P6$_{3}$/mmc InSe(0001)/Pnma Ca$_{2}$GeO$_{4}$(101) heterostructure by ML-r2SCAN+rVV10 with HSE06 band edges => valence band offset of InSe with respect to Ca$_{2}$GeO$_{4}$ 0.34 eV
P4$_{2}$/nmc HfO$_{2}$(100)/Cm AlGa$_{3}$N$_{4}$(010) [wurtzite (11-20)] heterostructure by ML-r2SCAN+rVV10 with HSE06 band edges => valence band offset of HfO$_{2}$ with respect to AlGa$_{3}$N$_{4}$ -1.83 eV
P2$_{1}$/c Pb$_{2}$O$_{3}$(100)/R$\bar{3}$ ZnGeO$_{3}$(0001) heterostructure by ML-r2SCAN+rVV10 with HSE06 band edges => valence band offset of Pb$_{2}$O$_{3}$ with respect to ZnGeO$_{3}$ 0.86 eV
F-43m InAs(110) on I-42m Cu2ZnGeS4(001) by ML-r2SCAN+rVV10 with HSE06 band edges => valence band offset of InAs with respect to Cu$_{2}$ZnGeS$_{4}$ 0.10 eV
R$\bar{3}$m TlBiS$_{2}$(0001)/P3$_{2}$21 SiO$_{2}$(10$\bar{1}$0) heterostructure, lattice match 2 by ML-r2SCAN+rVV10 with HSE06 band edges => valence band offset of TlBiS$_{2}$ with respect to SiO$_{2}$ 3.97 eV
P-4m2 AlInP2(100) [zincblende (110)] on Cmc21 K2S3(110) by ML-r2SCAN+rVV10 with HSE06 band edges => valence band offset of AlInP$_{2}$ with respect to K$_{2}$S$_{3}$ 0.00 eV
Fm-3m NaBr(100) on I41/amd TbVO4(100) by ML-r2SCAN+rVV10 with HSE06 band edges (remark: 4f levels left out) => valence band offset of NaBr with respect to TbVO$_{4}$ 1.27 eV
Fm$\bar{3}$m GeTe(100)/Pn$\bar{3}$m Cu$_{2}$O(110) heterostructure by ML-r2SCAN+rVV10 with HSE06 band edges => valence band offset of GeTe with respect to Cu$_{2}$O 0.83 eV
P-3m1 La2O2S(0001) on Pnma YF3(010) by ML-r2SCAN+rVV10 with HSE06 band edges => valence band offset of La$_{2}$O$_{2}$S with respect to YF$_{3}$ 4.31 eV
P-43m Cu3TaS4(100) on I4/mmm BaO2(001) by ML-r2SCAN+rVV10 with HSE06 band edges => valence band offset of Cu$_{3}$TaS$_{4}$ with respect to BaO$_{2}$ 0.62 eV
Fd$\bar{3}$m Ca$_{2}$Ta$_{2}$O$_{7}$(100)/I4/mmm Ca$_{4}$P$_{2}$O(001) heterostructure by ML-r2SCAN+rVV10 with HSE06 band edges => valence band offset of Ca$_{2}$Ta$_{2}$O$_{7}$ with respect to Ca$_{4}$P$_{2}$O -1.87 eV
C2/c CaAl$_{4}$O$_{7}$(110)/Fm$\bar{3}$m SrO(100) heterostructure by ML-r2SCAN+rVV10 with HSE06 band edges => valence band offset of CaAl$_{4}$O$_{7}$ with respect to SrO -0.68 eV